ML estimates for real and hypothetical materials (not simulated directly).

With ML-r2SCAN+rVV10, we obtain for a (110)-oriented surface of YCuTe2 in P2/m, no. 10 an ionization potential of 4.94 eV.

Calculations on the TiRe/ZnS(001) contact with ML-r²SCAN yield an interface energy of 0.33 J/m².

With ML-r²SCAN, we obtain for the LuB2/F-terminated diamond(100) contact an interface energy of -2.41 J/m².

With ML-r2SCAN+rVV10, we obtain for non-crystalline Ti0.3Hf0.28Ba0.24Ta0.18O1.85 (remark: a learned potential made the glass) a formation energy of -3.43 eV/atom.

With ML-r²SCAN, we obtain for RuAs12O20 in I23, no. 197 a mean electron effective mass of 4.6 electron masses.

With ML-r²SCAN, we obtain for the N impurity in Cu at T = 900 K a free energy of segregation to grain boundaries of -0.56 eV.

Calculations on Sb2Te2Se(0001) with a Pt(100) overlayer with ML-r2SCAN+rVV10 with HSE06 band edges (remark: this method failed a lab check) yield an electron barrier of -0.07 eV.

With ML-r2SCAN+rVV10, we obtain for HfB12(110)/CdZnTe2(001) [zincblende (100)] (remark: this method failed a lab check) a work of separation of 1.22 J/m².